{"formula": "rhombohedral SrCaSSe(10-17) surface", "sg": "R3m", "xc": "ML-r2SCAN+rVV10", "γ_surf [J/m^2]": 0.82}
{"formula": "rhombohedral Mg2PbI6(01-15) surface", "sg": "R3m", "xc": "ML-r2SCAN+rVV10", "γ_surf [J/m^2]": 0.23}